Calculated results with some random noise added

{"formula": "rutile SnO2", "sg": "P42/mnm", "case": "In on Sn's site next to Zn on Sn's site", "xc": "approximate HSE06", "remark": "the host may rearrange around In_Sn–Zn_Sn(-1)", "association energy for In_{Sn}^1- + Zn_{Sn}^0 ⇌ (In_{Sn}-Zn_{Sn})^1- (positive if bound) [eV]": 0.37}
{"formula": "theta-alumina", "sg": "C2/m, monoclinic", "case": "fluorine–hydrogen complex (F_{O}–H_{i})", "xc": "approximate HSE06", "transition level ε(2+/0) measured from the VBM [eV]": 3.65}
{"formula": "A-type lanthanum oxide", "case": "fluorine–nitrogen complex (F_{O}–N_{O})", "xc": "approximate HSE06", "association energy for Fermi energy at mid-gap (positive if bound) [eV]": 0.07}
{"formula": "m-hafnium oxide", "case": "strontium–strontium complex (Sr_{Hf}–Sr_{Hf})", "xc": "approximate HSE06", "remark": "the host may rearrange around Sr_Hf–Sr_Hf(0); the host may rearrange around Sr_Hf(0)", "association energy for neutral defects (positive if bound) [eV]": 0.83}